Au1 Sn1 Zr2 (space group P4mm) was studied in ML-r2SCAN, where its C13 equals 96 GPa. Au6 Ca1 Rh4 (space group I$\bar{4}$2m) was studied in ML-r2SCAN, where its C13 equals 120 GPa. Ag1 Ba6 Ni1 Pt2 (space group R3) was studied in ML-r2SCAN, where its C13 equals 16 GPa. Within ML-r2SCAN, Au1 Ta5 Zn4 (space group P4/mmm) is found to have a C13 of 147 GPa. La6Ge2PS3 (space group C2/m) was studied in ML-r2SCAN+rVV10, where its C13 equals 46 GPa. Within ML-r2SCAN+rVV10, C$_{26}$H$_{22}$NaN$_{4}$O$_{10}$ (space group P$\bar{1}$) is found to have a C13 of 14 GPa. Within ML-r2SCAN, F6 K2 Nb1 (space group P4$_{2}$/mnm) is found to have a C13 of 22 GPa. As1 Be2 Ni5 (space group I4/mmm) was studied in ML-r2SCAN, where its C13 equals 165 GPa. Within ML-r2SCAN+rVV10, S1 Sb4 Se2 (space group R$\bar{3}$m) is found to have a C13 of 24 GPa. C1 Ge1 Zn1 (space group R$\bar{3}$m) was studied in ML-r2SCAN, where its C13 equals 17 GPa. CdZn2Se3 (space group Cc) was studied in ML-r2SCAN+rVV10, where its C13 equals 39 GPa. Within ML-r2SCAN, In1 La5 Pt2 (space group I4/mcm) is found to have a C13 of 40 GPa. Within ML-r2SCAN, Cu1 Mg5 Rh4 (space group P4/mmm) is found to have a C13 of 82 GPa. Within ML-r2SCAN, Cu5 Nb1 V4 (space group P4/mmm) is found to have a C13 of 132 GPa. B1 Cr6 (space group R$\bar{3}$m) was studied in ML-r2SCAN, where its C13 equals 32 GPa. Rh2Sb3 (space group R-3c) was studied in ML-r2SCAN, where its C13 equals 91 GPa. Cr2 Ni9 Pd1 (space group P4/mmm) was studied in ML-r2SCAN, where its C13 equals 154 GPa. As9 Ba6 Cu8 Sn3 Zn4 (space group R3m) was studied in ML-r2SCAN, where its C13 equals 34 GPa. Within ML-r2SCAN, Cu3 Ta8 W1 (space group P3m1) is found to have a C13 of 147 GPa. Within ML-r2SCAN, Ag1 As2 Mn1 Rh1 (space group I$\bar{4}$m2) is found to have a C13 of 77 GPa. Within ML-r2SCAN+rVV10, Cl6 K2 Pb1 Tl2 (space group C2/m) is found to have a C13 of 14 GPa. Al1 Br2 I5 Si1 (space group Pnnm) was studied in ML-r2SCAN, where its C13 equals 1 GPa. Na1 Rh1 Sn1 (space group P$\bar{6}$2m) was studied in ML-r2SCAN, where its C13 equals 56 GPa. Ag14 Al1 Zn1 (space group Amm2) was studied in ML-r2SCAN, where its C13 equals 81 GPa.